Within ML-r2SCAN with HSE06 band edges, the point defect Asᵢ in tetragonal CdAlSiAs₃ (P4̄m2, tetragonal) (remark: further charges may be stable) is found to have an acceptor ionization energy (−/0) of 0.61 eV.
Within ML-HSE06, the point defect As_Cr in monoclinic La₂AlCrS₆ (P2₁/c, monoclinic) (remark: further charges may be stable) is found to have an acceptor ionization energy (−/0) of 1.77 eV.
The point defect Mn_Mg in trigonal BaMg₅As₄ (P3̄m1, trigonal) was studied in ML-r2SCAN with HSE06 band edges (remark: further charges may be stable), where its acceptor ionization energy (−/0) equals 1.27 eV.
The point defect Be_B in rhombohedral Ba₇Ge(BO₃)₆ (R3̄, rhombohedral) was studied in ML-HSE06 (remark: further charges may be stable), where its acceptor ionization energy (−/0) equals 1.13 eV.